Estimates for ideal, clean interfaces

At the ML-r2SCAN+rVV10 level, an AgAlTe2(101)/RuSi(110) stack shows a work of separation W_sep of 1.18 J/m². According to ML-r2SCAN+rVV10, a BiOF(001)/CaMg2As2(0001) stack has a work of separation W_sep of 0.94 J/m². At the ML-r2SCAN+rVV10 level, a LaSe(100)/monoclinic Ga2O3(100) stack (remark: this method failed a lab check: work of separation) shows a work of separation W_sep of 0.88 J/m². At the ML-r2SCAN+rVV10 level, a Mo3Si(100)/Zr9S2(001) stack shows a work of separation W_sep of 4.52 J/m². At the ML-r2SCAN+rVV10 level, Fm-3m Au(111) on Pnma YScO3(001) (remark: this method failed a lab check: work of separation) shows a work of separation W_sep of 1.09 J/m². At the ML-r2SCAN+rVV10 level, a Ta2N(10-10)/Ag(111) stack shows a work of separation W_sep of 2.57 J/m². At the ML-r2SCAN+rVV10 level, a ThN(111)/Al(110) stack shows a work of separation W_sep of 2.59 J/m². According to ML-r2SCAN+rVV10, P4/mmm MnPt(001) on Fm-3m TiN(100) has a work of separation W_sep of 2.35 J/m². According to ML-r2SCAN+rVV10, a PdCoO2(01-15)/YSe(100) stack has a work of separation W_sep of 2.81 J/m². At the ML-r2SCAN+rVV10 level, P-3m1 Ni2In3(10-10) on Pnma CsPbBr3(010) (remark: this method failed a lab check: work of separation) shows a work of separation W_sep of 0.73 J/m². According to ML-r2SCAN+rVV10, a NbIr3(100)/ZrTe(11-20) stack has a work of separation W_sep of 3.39 J/m². At the ML-r2SCAN+rVV10 level, a Lu2Ti2O7(100)/CdSnP2(110) stack shows a work of separation W_sep of 0.8 J/m². According to ML-r2SCAN+rVV10, a V3B2(110)/Sn(100) stack has a work of separation W_sep of 3.21 J/m². According to ML-r2SCAN+rVV10, an Ir2Si(100)/Zr3Te(110) stack has a work of separation W_sep of 5.86 J/m². According to ML-r2SCAN+rVV10, an AuZn(100)/BeF2(10-11) stack (remark: this method failed a lab check: work of separation) has a work of separation W_sep of 0.6 J/m². According to ML-r2SCAN+rVV10, a Pb2O3(10-1)/hexagonal MoS2(0001) stack has a work of separation W_sep of 0.37 J/m².